MnZnFe₂NiGeO₈ (P1̄) by ML-r2SCAN+U => max. atomic-sphere spin moment ms 4.04 Bohr magnetons
La₃Cu₂RhO₉ (P3̄m1) by ML-r2SCAN => max. atomic-sphere spin moment ms 0.78 Bohr magnetons
Co3ZnGa3 (I4mm) by ML-r2SCAN => max. atomic-sphere spin moment ms 1.03 Bohr magnetons
CoRu3 (Pmmn) by ML-r2SCAN => max. atomic-sphere spin moment ms 1.48 Bohr magnetons
VRu4Ge3 (P4/mmm) by ML-r2SCAN => max. atomic-sphere spin moment ms 1.13 Bohr magnetons
V₈Cr₁₂Ag₂Au₃Se₄₀ (C2/m) by ML-r2SCAN => max. atomic-sphere spin moment ms 2.81 Bohr magnetons
Ca7CrGaW6O25 (R-3) by ML-r2SCAN+U => max. atomic-sphere spin moment ms 2.50 Bohr magnetons
La2MnIr3Mg4 (P-4m2) by ML-r2SCAN => max. atomic-sphere spin moment ms 3.98 Bohr magnetons
Tl₂SrU₂O₇ (I4/mmm) by ML-r2SCAN+U => max. atomic-sphere spin moment ms 0.88 Bohr magnetons
ordered Ta₂.₅Nb₁.₅Mo₂WPd₆ (C2/m) by ML-r2SCAN => max. atomic-sphere spin moment ms 0.50 Bohr magnetons
Tl₂FeSi₂Pd₁₆Rh₃ (I4̄m2) by ML-r2SCAN => max. atomic-sphere spin moment ms 3.61 Bohr magnetons
ordered VAu₂Ge₀.₅Si₀.₅ (P4/mmm) by ML-r2SCAN => max. atomic-sphere spin moment ms 1.92 Bohr magnetons
GaCrAsO₆ (P4₂nm) by ML-r2SCAN+U => max. atomic-sphere spin moment ms 1.83 Bohr magnetons
CrGaCoP₂O₂ (P4₁22) by ML-r2SCAN+U => max. atomic-sphere spin moment ms 2.53 Bohr magnetons
Ba₂DyFeO₆ (Fm3̄m) by ML-r2SCAN+U (remark: 4f moments left out) => max. atomic-sphere spin moment ms 2.71 Bohr magnetons
Hf₃Ni₂ (P4/mmm) by ML-r2SCAN => max. atomic-sphere spin moment ms 0.37 Bohr magnetons